Rough figures, taken from calculations and perturbed at random.

Note that the approximate HSE06 metastable transition level above valence band (-1/-2) for a pair made of hafnium-site scandium and hafnium-site yttrium in ferroelectric orthorhombic HfO₂ is 0.8 eV.
The value we adopt for the approximate r2SCAN with HSE06 band edges electron barrier of ZrAl3 on c-BN(001) (remark: this method failed its lab check) is 3.31 eV.
Next is nickel-vacancy-assisted migration of nickel-site silicon in fcc Ni, where approximate r²SCAN puts the migration barrier (in all three dimensions) at about 0.9 eV.
When a pair made of a substitutional phosphorus impurity and a substitutional silicon impurity in diamond-cubic Ge (Fd3̄m) is treated with approximate HSE06, the binding energy (positive if they attract) (between neutral defects) is about 0.13 eV.
With exchange and correlation described by approximate PBE0, the transition level above valence band (+2/+1) for a pair made of oxygen-site fluorine and hafnium-site tungsten in ordered Hf₀.₅Zr₀.₅O₂ (Pc, chemically ordered alloy) is about 3.54 eV.
Approximate HSE06 puts the binding energy (positive if they attract) (between neutral defects) for Al on Zr's site next to interstitial H in monoclinic ZrO2 (P21/c) at 5.3 eV.
With exchange and correlation described by approximate HSE06 + SOC, the segregation energy from the bulk for As substituting for Si in plane 2 (site 1, 4 Si neighbors) at the a-Co₀.₅₀Si₀.₅₀/Si interface, sample 2 is about -1.24 eV.
The short answer is that the approximate r²SCAN vacancy formation energy for Mn migration by the vacancy mechanism in W (Im-3m, bcc, on W's site, paired with a vacancy of W) is about 3.8 eV.
Using approximate r2SCAN+rVV10 with HSE06 band edges, we find that the conduction offset (film less substrate) for I41/amd ZrSiO4(110) on Cmcm TlI(010) is about 0.7 eV.
The predicted electron barrier from the lower sheet into the upper for 1L-SiH/1L-WS₂, using approximate r2SCAN+rVV10 with HSE06 band edges, is about 1.06 eV.
The approximate r²SCAN value of the segregation energy (from the interior of GaAs) for As- or P-site Bi at the In₀.₅Ga₀.₅P-on-GaAs(001) interface (at a coverage of 1.56 × 10¹⁴ atoms cm⁻²) is about 0.0 eV.
We report the approximate r²SCAN energy relative to the main interface site (in place of Si, in the interior of Si) for Si₀.₅Ge₀.₅ on (001) Si with Sn substitution for either Ge or Si at the interface (at a coverage of 1.69 × 10¹⁴ atoms cm⁻²) (remark: the alloy is an ordered stand-in) as about 0.09 eV.
Going by approximate HSE06, the valence band offset (Al0.25Ga0.75As less GaAs) for the interface of Al0.25Ga0.75As on GaAs(001) should be about 0.04 eV.
System: oxygen-vacancy-assisted migration of oxygen-site nitrogen in θ-Al₂O₃ (singly positive); functional: approximate r²SCAN; upper bound on the migration barrier (in all three dimensions): about 3.6 eV.
